NaLiV$_{2}$O$_{6}$ [C2/c, no. 15]; ML-r2SCAN; static ε$_{r}$: 8.1
Nd2ThS5 [Pnma]; ML-r2SCAN; static ε$_{r}$: 18.1
Pr$_{2}$TeO$_{2}$ [R3m, no. 160]; ML-r2SCAN and r2SCAN+rVV10; static ε$_{r}$: 16.6
RaZr$_{6}$Te$_{13}$ [Pca2$_{1}$, no. 29]; ML-r2SCANh; static ε$_{r}$: 24.4
TlBa$_{2}$BiO$_{6}$ [C2/m, no. 12]; ML-r2SCAN0; static ε$_{r}$: 21.3
Ga$_{2}$RuO$_{5}$ [Cmcm, no. 63]; ML-r2SCAN; static ε$_{r}$: 20.1
Cs2KZrOF5 [I4mm]; ML-r2SCANh; static ε$_{r}$: 8.5
PO$_{2}$F [Fdd2, no. 43]; ML-r2SCAN; static ε$_{r}$: 3.83
SrNiO$_{2}$ [C2, no. 5]; ML-PBEsol+U; static ε$_{r}$: 13.9
K$_{2}$TiN$_{2}$ [Ibam, no. 72]; ML-r2SCAN; static ε$_{r}$: 14.3
SnAs$_{2}$O$_{7}$ [C2, no. 5]; ML-r2SCAN; static ε$_{r}$: 7.8
BaPb6O13 [P-1]; ML-r2SCANh; static ε$_{r}$: 17.7
CaLaAlO$_{4}$ [I4mm, no. 107]; ML-r2SCAN; static ε$_{r}$: 22.7
KFeAsO$_{3}$ [C2/c, no. 15]; ML-r2SCAN0; static ε$_{r}$: 7.8
Ir$_{2}$H$_{4}$Cl$_{2}$Te [P-1, no. 2]; ML-r2SCAN and r2SCAN+rVV10; static ε$_{r}$: 8.1
MgLu$_{3}$O$_{8}$ [Ama2, no. 40]; ML-r2SCAN+U and HSE06; static ε$_{r}$: 10.4
SrLaAlO4 [I4mm]; ML-r2SCAN+U and HSE06; static ε$_{r}$: 19.8
BeSiB$_{7}$As$_{3}$P$_{6}$ [P222, no. 16]; ML-r2SCAN; static ε$_{r}$: 9.8
RbAg2F5 [C2/c]; ML-r2SCAN and HSE06; static ε$_{r}$: 7.9
Mg9B4MoN12 [P1]; ML-r2SCAN; static ε$_{r}$: 8.8
Mg4Nb2O9 [P-3c1]; ML-r2SCAN; static ε$_{r}$: 13.4
NaRhSe$_{2}$ [P-3m1, no. 164]; ML-r2SCAN and r2SCAN+rVV10; static ε$_{r}$: 14.1
ZnInAsSe [Pmn21]; ML-r2SCAN and r2SCAN+rVV10; static ε$_{r}$: 12.2
NaIO$_{3}$ [R3m, no. 160]; ML-r2SCAN; static ε$_{r}$: 7.7